Surrogate-model predictions for real and hypothetical materials (not calculations)

[ML-r²SCAN] AlMg2 [Fm-3m], (110) surface: electron work function = 3.83 eV
[ML-r2SCAN on a learned potential's paths] tetragonal Ca5GeSi2 [#140], Ge vacancy migration, path: the easiest: migration energy barrier = 2.18 eV
[ML-r²SCAN] Ti3Co4Sn [P4/mmm], (111) surface: surface formation energy = 2.37 J m⁻²
[ML-r²SCAN] orthorhombic As3Yb2Zn3 [#71]: G = 40.5 GPa
[ML-r2SCAN+rVV10] MoSi2(110)/1L-antimonene junction: ideal work of separation (unrelaxed) = 1.38 J m⁻²
[ML-r2SCAN+rVV10 with HSE06 band edges] Fd-3m NdMg2(110) on R-3m KNdTe2(10-14) (remark: this method failed a lab check; 4f levels left out): Schottky barrier to the conduction band = 0.22 eV
[ML-r2SCAN with HSE06's shift] a-Hf0.53La0.28Al0.13Ba0.06O1.73 (remark: a learned potential made the glass; this method failed a lab check): estimated Eg (Tauc) = 5.53 eV
[ML-r²SCAN] rhombohedral Lu7ScC6O24 [#146]: G = 47.2 GPa
[ML-r2SCAN+U+rVV10] triclinic Sn2MoCl8 [#2] (remark: without LO-TO splitting): highest optical phonon frequency at Γ = 333 cm⁻¹
[an ML model of a dielectric-dependent hybrid with spin–orbit coupling] interface of NaxAg1−xNbO3 (x = 0.5) with AgNbxSb1−xO3 (x = 0.75), (001) orientation, at the in-plane lattice constant of AgNb0.75Sb0.25O3 (remark: this method failed a lab check): valence band discontinuity ΔEv (positive if higher in Na0.5Ag0.5NbO3) = 0.10 eV
[ML-HSE06 with spin–orbit coupling] interface of ZnS1−xTex (x = 0.375) with InxAl1−xP (x = 0.625), (001) orientation, at the in-plane lattice constant of AlP (remark: this method failed a lab check): valence band discontinuity ΔEv (positive if higher in ZnS0.625Te0.375) = 0.18 eV
[ML-HSE06 with spin–orbit coupling] interface of InxGa1−xAs (x = 0.125) with GaSb, (001) orientation, at the in-plane lattice constant of InAs (remark: this method failed a lab check): valence band discontinuity ΔEv (positive if higher in In0.125Ga0.875As) = -0.30 eV
[ML-r2SCAN0] tetragonal ZrGe2S3O3 [#115]: electronic part of the relative permittivity (εel) = 4.53
[ML-r2SCAN+rVV10] bilayer MoNCl3 (remark: this method failed a lab check): reversible work of separation per unit interface area = 0.161 J m⁻²
[ML-r2SCAN with HSE06 band edges] cubic Ba6ZrO8 [#225], Al atom occupying a Zr lattice site (remark: further charges may be stable): acceptor level (0/1-) above Ev = 1.21 eV
[ML-r2SCAN+rVV10] CsNa5Te3Br6Cl12 [P1]: average electron effective mass = 2.08 m₀